Crystal & Symmetry & Functional & Energy separation between the two lowest conduction bands [eV] \\
\hline
ZnCaSrF6 & Imma, orthorhombic & ML-DFT-r2SCAN & 2.16 \\
TlLuSe2 & R-3m & ML-DFT-r2SCAN & 0.36 \\
Pb3Tl2I8 & C2/m, monoclinic & ML-r²SCAN+rVV10 & 0.22 \\
Pb4TlRbCs2F12 & R3, rhombohedral & ML-r²SCAN+rVV10 & 0.12 \\
BSe & Fmm2, orthorhombic & ML-r²SCAN+rVV10 & 0.54 \\
SrSiP2O8 & C2/m, monoclinic & ML-DFT-r2SCAN & 1.29 \\
Cs2MnF6 & Fm-3m & ML-DFT-r2SCAN & 0.07 \\
CeLi2K2S4 & C2/m, monoclinic & ML-r²SCAN+rVV10 & 0.09 \\
NiWO4 & C2/c & ML-DFT-r2SCAN & 0.08 \\
NbSn4O8I & Cc, monoclinic & ML-DFT-r2SCAN & 0.15 \\
C10H4O4Pb & P-1, triclinic & ML-r²SCAN+rVV10 & 0.08 \\
MoLaCsN4 & Pccm, orthorhombic & ML-DFT-r2SCAN & 0.07 \\
Sr3In2P4 & Pnnm & ML-r²SCAN+rVV10 & 0.21 \\
KH2PO4 & P2_1, monoclinic & ML-DFT-r2SCAN & 1.86 \\
PaKP2 & C2/m, monoclinic & ML-r²SCAN+rVV10 & 0.10 \\
CsKSiPdI7 & P2_1, monoclinic & ML-r²SCAN+rVV10 & 0.49 \\
C7H7CaAsO6 & C2/c, monoclinic & ML-r²SCAN+rVV10 & 0.02 \\
Sr2PI & R-3m, rhombohedral & ML-r²SCAN+rVV10 & 1.66 \\
CaAgRb2Cl5 & Pc, monoclinic & ML-r²SCAN+rVV10 & 0.99 \\
MgSO4 & Cmce & ML-DFT-r2SCAN & 1.59 \\
Tl2Si2Ge2O7 & P-3m1, trigonal & ML-DFT-r2SCAN & 1.06 \\
ordered Cd0.5Zn0.5Te0.5S0.5 & P6_3mc, hexagonal & ML-DFT-r2SCAN & 0.91 \\
Rb4SrU3O12 & Im-3m & ML-DFT-r2SCAN & 0.03 \\
BaKPS4 & Pnma, orthorhombic & ML-r²SCAN+rVV10 & 0.28 \\